Machine-learning estimates, not calculations

Q: What does ML-predicted r²SCAN+rVV10 give for Sb(0001)/Ti-terminated 312 MAX-structured Ti₃AlC₂(0001) (remark: this method has passed no lab check, and failed one on pairs that react)?
A: The interfacial cleavage energy is 2.22 J/m2.